Estimated by a model fitted to DFT

wurtzite GaN, 0 state of interstitial Zr atoms by ML-predicted r2SCAN → energy barrier for diffusion (excluding formation) 1.58 eV
zinc-blende ZnTe, Be_int [0] by estimated r2SCAN → long-range migration barrier 0.67 eV
SiO2 (P3221), interstitial Cr atoms [+1], α-quartz by ML-r2SCAN → diffusion barrier 0.33 eV
HfZrO4 (Pc), interstitial P diffusion, ordered ferroelectric, charge +3 by estimated r2SCAN → diffusion barrier 1.42 eV
SiC (P63mc), Ti migration by the interstitial mechanism, 4H, charge +3 by surrogate r2SCAN → rate-limiting migration barrier 2.49 eV
polar orthorhombic HfO2, Fe on the Hf site paired with a Hf vacancy in charge state 0 by ML-predicted r2SCAN → migration barrier 2.87 eV
Si2N2O (Cmc21), Bi interstitial, q = +3, orthorhombic by ML-predicted r2SCAN → rate-limiting migration barrier 1.35 eV
silicon, Pt_int in the +2 charge state by ML-r2SCAN → energy barrier for diffusion (excluding formation) 0.73 eV